A fitted model's guesses for known or invented materials (not calculations).

Zn₈Cu₄La (I4/mmm) | ML-r2SCAN meta-GGA | intensity reflection coefficient at 450 nm 60.4 %
Ga₃Zn₁₆Y₇La (P4/mmm) | ML-r2SCAN meta-GGA | intensity reflection coefficient at 450 nm 57.8 %
ScPt8P2 (C2/m) | ML-r2SCAN meta-GGA | intensity reflection coefficient at 450 nm 51.9 %
GaYCaGeTe₂ (R3̄m) | ML-r2SCAN+rVV10 | intensity reflection coefficient at 450 nm 35.7 %
Co₂VPd (P4/mmm) | ML-r2SCAN meta-GGA | intensity reflection coefficient at 450 nm 66.8 %
Hf₅Sc (P6̄2m) | ML-r2SCAN meta-GGA | intensity reflection coefficient at 450 nm 57.2 %
Cr₄Mn₃ (I4/mmm) | ML-r2SCAN meta-GGA | intensity reflection coefficient at 450 nm 46.1 %
GdCo9Si4 (I4/mcm) | ML-r2SCAN meta-GGA | intensity reflection coefficient at 450 nm 48.8 %
MnZr₂In (P4/mmm) | ML-r2SCAN meta-GGA | intensity reflection coefficient at 450 nm 50.2 %
Y5CrGa5Ru3O (P-3) | ML-r2SCAN meta-GGA | intensity reflection coefficient at 450 nm 49.5 %
ScFeGe₂Pt (Pnma) | ML-r2SCAN meta-GGA | intensity reflection coefficient at 450 nm 48.1 %
Sn₃AsO₄ (P4̄3m) | ML-r2SCAN meta-GGA | intensity reflection coefficient at 450 nm 18.5 %
Y₂BaSi₂ (P4/mbm) | ML-r2SCAN meta-GGA | intensity reflection coefficient at 450 nm 44.8 %
CrGa4Ge3 (P4/mmm) | ML-r2SCAN meta-GGA | intensity reflection coefficient at 450 nm 69.7 %
Rh₂Nb₂Cu₃ (I4/mmm) | ML-r2SCAN meta-GGA | intensity reflection coefficient at 450 nm 56.2 %
CoEr₃C₂ (P6₃/mmc) | ML-r2SCAN meta-GGA | intensity reflection coefficient at 450 nm 41.0 %
Ca5Ga5Ni2Ag8 (R-3m) | ML-r2SCAN meta-GGA | intensity reflection coefficient at 450 nm 56.7 %
SnAl₇Cu₂₄ (I4/mmm) | ML-r2SCAN meta-GGA | intensity reflection coefficient at 450 nm 50.1 %
Cu₂Zn₂Hf₃Ge₂ (Amm2) | ML-r2SCAN meta-GGA | intensity reflection coefficient at 450 nm 48.3 %
Co₂SrSb₂ (I4/mmm) | ML-r2SCAN meta-GGA | intensity reflection coefficient at 450 nm 36.7 %
BiRhPt₅ (P4/mmm) | ML-r2SCAN meta-GGA | intensity reflection coefficient at 450 nm 65.0 %
ordered Hf₀.₂₅Zr₀.₇₅Ir₄ (Fm3̄m) | ML-r2SCAN meta-GGA | intensity reflection coefficient at 450 nm 55.6 %
InPt₅Ti₂Si₂ (P4/mbm) | ML-r2SCAN meta-GGA | intensity reflection coefficient at 450 nm 48.7 %
Ca₄C₂Sn₅ (P2/m) | ML-r2SCAN meta-GGA | intensity reflection coefficient at 450 nm 46.8 %